Machine-learning estimates for materials that may not exist

compound & method & remark & electron injection barrier [eV] \\
\hline
CsCl-type NdZn(100) deposited on trigonal Li2ZrF6(10-10) & ML-r²SCAN+rVV10 with HSE06 band edges & this method failed a lab check; 4f levels left out & 0.89 \\